ML estimates for possibly hypothetical materials (not first-principles results).

* Fe5Ga8 (I41/acd): ML-DFT (r2SCAN) vibrational free energy (100 K) 27.4 meV/atom
* Li4Al3Si3O12I (P-43n), at 300 K: ML-DFT (r2SCAN) four phonon percent of heat carrying phonons scattering 8.2
* Li$_2$NiB$_2$ (No. 127): ML-DFT (r2SCAN) size of the spin polarisation at Fermi level 1.2 %
* body-centered cubic Ta(110) covered by cubic TiW(100) [bcc (100)], fit 4: ML-r2SCAN+rVV10 contact potential -1.09 eV
* Ba$_3$ScMo$_2$P$_6$N$_3$ (No. 8): ML-r2SCAN+U distance to the next valence band of its spin 0.281 eV
* YTeO3(NO3) (Cmce): ML-r2SCAN and r2SCAN+rVV10 electronic polarisability 13.3 Å³ per formula unit
* Mg$_2$TeS (No. 8): ML-DFT (r2SCAN) vibrational free energy (600 K) -142 meV/atom
* CeY$_2$Bi$_3$ (No. 164): ML-r2SCAN+rVV10 wavelength (dip in reflectance) 574 nm